Learned estimates of DFT results for possibly hypothetical materials:

According to ML-r²SCAN, the (10-11) surface of SrMg2P2 in P-3m1 (from the bulk band edges) has an ionization potential of 3.87 eV.
At the ML-HSE level, the Cu2CdGeSe2S2 (001) surface in C2, No. 5 (from the bulk band edges) shows an ionization potential of 5.47 eV.
At the ML-HSE level, the (010) surface of Ag2ZnSiSeS3 in Cm (from the bulk band edges) shows an ionization potential of 6.36 eV.
At the ML-r²SCAN level, the (021) surface of BaTeO4 in C2/c (from the bulk band edges) shows an ionization potential of 6.41 eV.
At the ML-HSE level, the (101) facet of yttrium iron oxide (YFe2O5) in Pmmn, No. 59 (from the bulk band edges) shows an ionization potential of 6.45 eV.
According to ML-r²SCAN, the Na3PSe2S2 (010) surface in Pmn2_1, No. 31 (from the bulk band edges) has an ionization potential of 4.98 eV.
At the ML-HSE level, the lead metaborate (012) surface in P2/c, No. 13 (from the bulk band edges) shows an ionization potential of 6.99 eV.
According to ML-HSE, the InVI2F (101) surface in P4/mmm, No. 123 (from the bulk band edges) has an ionization potential of 5.06 eV.
At the ML-HSE level, the (110) surface of Sr2V2O7 in C2/m (from the bulk band edges) shows an ionization potential of 7.34 eV.
According to ML-HSE, the (101) surface of Al4GeSb2S in I-42m (from the bulk band edges) has an ionization potential of 5.17 eV.
According to ML-HSE, the (100) facet of copper scandium oxide (Cu2ScO4) in I4_1/a, No. 88 (from the bulk band edges) has an ionization potential of 6.95 eV.
At the ML-r²SCAN level, the KSbTe2 (0001) surface in R-3m, No. 166 (from the bulk band edges) shows an ionization potential of 2.36 eV.
At the ML-r²SCAN level, the C2H7NO3S (10-2) surface in P2_1/c, No. 14 (from the bulk band edges) shows an ionization potential of 6.89 eV.
According to ML-r2SCAN+rVV10, the ordered MgSnAs1.5P0.5 (011) surface in C2, No. 5 (from the bulk band edges) has an ionization potential of 5.08 eV.
According to ML-HSE, the Ba3NbSb3O (001) surface in Pnma, No. 62 (from the bulk band edges) has an ionization potential of 3.58 eV.
At the ML-HSE level, the skutterudite iridium triantimonide (100) surface (from the bulk band edges) shows an ionization potential of 4.66 eV.
At the ML-HSE level, the (112) surface of YNbO4 in I41/a (from the bulk band edges) shows an ionization potential of 8.42 eV.
At the ML-r²SCAN level, the (0001) surface of Sr2MgH6 in P-3m1 (from the bulk band edges) shows an ionization potential of 3.70 eV.
According to ML-HSE, the Sr2WO4S (001) surface in C2/c, No. 15 (from the bulk band edges) has an ionization potential of 5.42 eV.
According to ML-r2SCAN+U, the tetragonal Aurivillius-phase barium bismuth titanate (105) surface (from the bulk band edges) has an ionization potential of 5.97 eV.
According to ML-HSE, the PdPoS4 (110) surface in C2/c, No. 15 (from the bulk band edges) has an ionization potential of 5.51 eV.
At the ML-HSE level, the Mg2As2O5 (11-2) surface in P-1, No. 2 (from the bulk band edges) shows an ionization potential of 6.65 eV.
At the ML-r2SCAN+U level, the (0001) facet of thallium molybdenum oxide (Tl2Mo3O12) in R-3, No. 148 (from the bulk band edges) shows an ionization potential of 8.69 eV.
According to ML-HSE, the Sr2(HF2)(AsF6)F2 (10-14) surface in R-3m, No. 166 (from the bulk band edges) has an ionization potential of 10.66 eV.
At the ML-HSE level, the ordered Sc0.5In0.5N (116) surface in P-4m2, No. 115 (from the bulk band edges) shows an ionization potential of 4.99 eV.
At the ML-r²SCAN level, the (001) surface of SrGe(PO4)2 in C2/m (from the bulk band edges) shows an ionization potential of 4.52 eV.
According to ML-HSE, the ZrTiSN2 (001) surface in Pnma, No. 62 (from the bulk band edges) has an ionization potential of 6.26 eV.
At the ML-HSE level, the RuSiSe (010) surface in P2_1/c, No. 14 (from the bulk band edges) shows an ionization potential of 5.68 eV.
At the ML-r2SCAN+U level, the copper metasilicate (23-50) surface in P6_3/m, No. 176 (from the bulk band edges) shows an ionization potential of 7.05 eV.
At the ML-r²SCAN level, the Rb4MgSi2O7 (10-1) surface in P-1, No. 2 (from the bulk band edges) shows an ionization potential of 3.62 eV.
At the ML-r2SCAN+U level, the Al3Cr2Cu6B2O14 (010) surface in P-1, No. 2 (from the bulk band edges) shows an ionization potential of 5.10 eV.
At the ML-r²SCAN level, the SrMgSbF (100) surface in P4/nmm, No. 129 (from the bulk band edges) shows an ionization potential of 3.87 eV.